Surrogate-model predictions

Compound, Space group, System, Functional, Result
θ-Al2O3, C2/m, P_O-K_i complex, ML-estimated HSE06, Fermi-level-dependent binding energy at the conduction band's bottom 0.61 eV
Si-I, -, interstitial vanadium adjacent to substitutional arsenic, estimated hybrid DFT (HSE06), pair binding energy (positive if bound) for As_Si⁺ + vanadiumᵢ⁰ -> (As_Si-vanadiumᵢ)⁺ 0.16 eV